Calculated results with some random noise added

With approximate hybrid DFT (HSE06), we obtain for the complex formed by Ge substituting for Si and vanadium substituting for Si in 4H-SiC an Eb (isolated defects minus complex) for Ge(Si)^{×} + vanadium(Si)^{•} → (Ge(Si)-vanadium(Si))^{•} of 0.07 eV.
With approximate HSE06, we obtain for F at an O site paired with an In atom occupying a Hf site in baddeleyite-type HfO2 a binding energy (positive if they attract) (F_O(-1) + In_Hf(-1) → F_O–In_Hf(-2)) of 1.12 eV.
With approximate HSE06, we obtain for Ca on Al's site next to Ge on Al's site in α-Al2O3 (R-3c) (remark: some electrons of Ca_Al–Ge_Al(-4) may be the host's own; some electrons of Ge_Al(-3) may be the host's own) a binding energy (positive if they attract) (Fermi level at the conduction band's bottom) of -0.79 eV.
With approximate HSE06, we obtain for an empty Ga lattice site paired with the Mg-on-Ga substitution at nearest-neighbour distance in wurtzite GaN (remark: Mg_Ga–v_Ga(+2) can rearrange into a lower defect; the host may rearrange around Mg_Ga–v_Ga(+2); Mg_Ga–v_Ga can rearrange into a lower defect) a pair binding energy for a Fermi level at the valence band's top of 2.16 eV.